Neural-network predictions for materials that may not exist (not first-principles results)

Q: What does ML-r2SCAN give for Ge in Cu at 450 K?
A: The Gibbs energy of GB segregation is -0.4 eV.